Machine-learning estimates, not calculations

surrogate r2SCAN+rVV10 run on P63mc KSnAs(10-10) on I4/mmm Ba2ZrO4(001) finished: work of separation = 0.71 J/m²
surrogate r2SCAN+rVV10 run on tetragonal BaTiO3(100) covered by LaZn5(10-10) (remark: this method failed a lab check: work of separation) finished: work of separation = 2.36 J/m²